Crystal, Space group, Functional, Hole eff. mass [m_e]
Sr₃Ga₂O₆, R3̄c, ML-r2SCAN+U, 4.5
Sr₄P₂IBr, R3̄m, ML-r2SCAN+rVV10, 3.5
Ti₃Si₃Pb₂O₁₄, R3̄, ML-DFT-r2SCAN, 2.54
Sc2InS4, C2/m, ML-DFT-r2SCAN, 0.92
CdLaNb2O6, Pc, ML-r2SCAN+U, 1.64
La₂Cr₂H₂S₅, P6̄m2, ML-DFT-r2SCAN, 1.39
(XeF₂)(IF₅), I4/m, ML-r2SCAN+rVV10, 4.8
Sr₃CaTi₂Br₈F₈, P1̄, ML-r2SCAN+rVV10, 2.12
CaAl₄As₄Se, R3m, ML-DFT-r2SCAN, 0.75
Rb₂(UO₂)₂(SO₄)₃, P312, ML-DFT-r2SCAN, 17.7
Ba₃ScBi₃, C2/m, ML-DFT-r2SCAN, 1.30
Ca₂CeThN₄, P2/m, ML-DFT-r2SCAN, 1.10
NbOF3, Aem2, ML-r2SCAN+rVV10, 2.19
MgTiTeO₆, P3̄1c, ML-DFT-r2SCAN, 4.4
Ho₂CuB₈O₁₆, Pbam, ML-DFT-r2SCAN, 18.2
MgYCl4, C2/c, ML-r2SCAN+U+rVV10, 4.0